Approximate values from a learned model for known or invented materials

IrLa<sub>2</sub> (P4<sub>2</sub>/mnm) | ML-r²SCAN | ΔH<sub>f</sub> (incl. SOC) -0.61 eV/atom
NaY2S3 (Pmn21) | ML-r²SCAN | ΔH<sub>f</sub> (incl. SOC) -2.14 eV/atom